Surrogate-model predictions

α-quartz SiO<sub>2</sub> in P3<sub>2</sub>21, C<sub>Si</sub>-Fe<sub>i</sub> by ML-DFT-HSE06 (remark: shallow levels aren't counted) -> (0/-) thermodynamic transition level above the valence band edge 6.59 eV
wurtzite BeO in P63mc, P on Be's site next to interstitial K by estimated DFT-HSE06 (remark: shallow levels aren't counted) -> (2+/0) thermodynamic transition level above the valence band edge 5.6 eV
sinoite (Si<sub>2</sub>N<sub>2</sub>O), Mo<sub>Si</sub>-Te<sub>N</sub> by ML-predicted DFT-HSE06 (remark: shallow levels aren't counted) -> (+/0) thermodynamic transition level above the valence band edge 3.62 eV
4H-SiC, I<sub>Si</sub>-Ti<sub>Si</sub> by estimated DFT-HSE06 (remark: shallow levels aren't counted) -> (+/0) thermodynamic transition level above the valence band edge 2.31 eV
β-Si<sub>3</sub>N<sub>4</sub>, Sn<sub>Si</sub>-Ta<sub>Si</sub> by estimated DFT-HSE06 (remark: shallow levels aren't counted) -> (2-/3-) thermodynamic transition level above the valence band edge 5.45 eV
ferroelectric orthorhombic HfO<sub>2</sub>, Li<sub>Hf</sub>-W<sub>Hf</sub> by estimated DFT-HSE06 (remark: shallow levels aren't counted) -> (6-/7-) thermodynamic transition level above the valence band edge 5.68 eV
wurtzite AlN, Sn<sub>Al</sub>-Zr<sub>Al</sub> by estimated DFT-HSE06 (remark: shallow levels aren't counted) -> (-/2-) thermodynamic transition level above the valence band edge 5.36 eV
zinc-blende GaSb, Li<sub>Ga</sub>-Na<sub>Ga</sub> by estimated DFT-HSE06 (remark: shallow levels aren't counted) -> (2-/3-) thermodynamic transition level above the valence band edge 0.52 eV